A fitted model's guesses for materials that may not exist (not calculations).

formula & functional & remark & Schottky barrier to the conduction band [eV] \\
\hline
Ti$_3$Au on CdTe(001) & ML-r²SCAN with HSE06 band edges & this method failed a lab check & 0.38 \\
ZrPd$_3$ on AlN(000$\bar{1}$) & ML-r²SCAN with HSE06 band edges & this method failed a lab check & 2.37 \\
HfIr$_3$ on α-Ga$_2$O$_3$(0001) & ML-r²SCAN with HSE06 band edges & this method failed a lab check & 0.57 \\
NbPtSi on Si(110) & ML-r²SCAN with HSE06 band edges & this method failed a lab check & 0.60 \\
Eu on GaN(10$\bar{1}$0) & ML-r²SCAN with HSE06 band edges & this method failed a lab check & 0.98 \\
FeSn on Ge(110) & ML-r²SCAN with HSE06 band edges & this method failed a lab check & 0.54 \\
MoB on diamond(111) & ML-r²SCAN with HSE06 band edges & this method failed a lab check & 4.47 \\
ZrFe2 on AlN(000-1) & ML-r²SCAN with HSE06 band edges & this method failed a lab check & 1.87 \\